Neural-network predictions for possibly hypothetical materials.

[ML-r2SCAN+rVV10 with HSE06 band edges] Fm-3m Pt(100) on top of P63mc CdS(10-10) (remark: this method failed a lab check): n-type Schottky barrier height = 0.54 eV
[ML-r2SCAN on a learned potential's paths] Tm7S9 (space group R-3), S migration by the vacancy mechanism, path: the easiest: barrier height for migration = 2.19 eV
[ML-r2SCAN+rVV10] Au8Br2F4O2S17 (space group #2): electron effective mass m* = 1.26 mₑ
[ML-DFT-HSE06] H6HoRe2 (space group #227) (remark: 4f levels left out): predicted E_gap = 0.00 eV
[ML-r2SCAN+rVV10] amorphous Sn38Ga29Ge26Sb7 oxide (remark: a learned potential made the glass): formation energy E_f = -1.77 eV atom⁻¹
[ML-r2SCAN with HSE06 band edges] NbRh on AlGaN2(10-10) (remark: this method failed a lab check): n-type Schottky barrier height = 1.69 eV
[ML-r2SCAN+rVV10] Cu6InP3 (space group P3m1), P and Cu on each other's sites, charge: 0: antisite pair formation energy (nearby sites) = 1.86 eV
[ML-DFT-r2SCAN] SrRhZr2N4 (space group Cmcm): predicted E_gap = 0.00 eV